Learned estimates of DFT results for materials that may not exist (not first-principles results):

[ML-r²SCAN+U] actinium titanium molybdenum oxide (Ac3Ti2MoO12) [P-1, no. 2]: electron effective mass = 11.0 m_0
[ML-r²SCAN+rVV10] MoSSe monolayer (Se side down) contacted by NbSe2: work of separation without relaxation = 0.32 J/m^2